Zr2Rh on AlN(0001); ML-r2SCAN meta-GGA; interface energy 1.37 J/m²
c-BN(001)–Pd5B2 interface; ML-r2SCAN meta-GGA; interface energy 4.23 J/m²
ZnS(001)–ZrPt3 interface; ML-r2SCAN meta-GGA; interface energy 1.17 J/m²
3C-SiC(110)–Gd interface; ML-r2SCAN meta-GGA; interface energy 0.70 J/m²
CdTe(110)–HfRh interface; ML-r2SCAN meta-GGA; interface energy 0.42 J/m²
GaP(110)–Sc2Pt interface; ML-r2SCAN meta-GGA; interface energy -0.44 J/m²
LaPd3 on Si(111), with segregated O; ML-r2SCAN meta-GGA; interface energy -1.31 J/m²
YRh2 on Ga2AsSb(001); ML-r2SCAN meta-GGA; interface energy 0.09 J/m²